Output of a DFT surrogate for real and hypothetical materials.

Rb3Ag5Se5 in P4/nmm, #129
functional: ML-r²SCAN+rVV10
plasmonic quality −ε1/ε2 at 633 nm: 0.00

K2TeAs2 in Cmc21
functional: ML-r²SCAN
r2SCAN gap without the coupling: 0.99 eV

Ca2Rh5InB2 in P4/mbm, #127
functional: ML-r²SCAN
daylight through a 10 nm film: 29.7 %

Ba8Sb5Te in I-4, #82
functional: ML-r²SCAN+rVV10
transverse sound speed: 1.76 km/s

AgBi5V4O18 in Cm
functional: ML-r²SCAN
distance to the next conduction band: 0.08 eV

hexagonal Na3Sb(10-10)/tetragonal Cu2ZnSnS4(100) interface
functional: ML-r²SCAN+rVV10
interface dipole: -2.32 eV

Cu2CdSiSe4 in I-42m, at 300 K
functional: ML-r²SCAN
lattice thermal conductivity: 3.38 W/(m K)

AgInGeSe4 in I-4, #82, at 300 K
functional: ML-r²SCAN+rVV10
lattice thermal diffusivity: 1.29 mm²/s

FrSrSb in P4/nmm, #129
functional: ML-HSE06
predicted least direct gap with spin-orbit coupling: 1.64 eV

RbYbCl3 in Pnma
functional: ML-r²SCAN+SOC
valence spin splitting: 0.00 meV

Zr3NiIr2Zn2Pd in Amm2
functional: ML-r²SCAN
lowest plasma frequency: 2.61 eV

GaHfF7 in Cmme, #67
functional: ML-HSE06
electronic polarisability: 7.9 Å³ per formula unit